# Properties predicted by machine learning for known or invented materials

We ran ML-r2SCAN with HSE06 band edges on Ni on Zn's site in BaZn(BO3)F [P-6] (remark: further charges may be stable) and found that its (+/0) CTL above the VBM is 1.40 eV. We ran ML-r2SCAN+rVV10 on a TaSe<sub>2</sub> contact to 1L-WSi<sub>2</sub>N<sub>4</sub> and found that its unrelaxed work of separation W<sub>sep</sub> is 0.31 J m-2. We ran ML-r2SCAN+rVV10 on rhombohedral LiIrO<sub>2</sub> [No. 166] and found that its G-modulus is 63 GPa. When KGd(CO3)2 [P3m1] is calculated with ML-r2SCAN+rVV10, without spin-orbit coupling, over all directions, the effective mass of electrons is 5.7 m0.